Machine-learning estimates, not calculations

polar orthorhombic HfO2, Mo at a site normally held by Hf immediately neighbouring a vacancy on the O sublattice by ML-estimated HSE06 (remark: shallow levels aren't counted) => +1/0 charge-state transition energy above the VBM 3.62 eV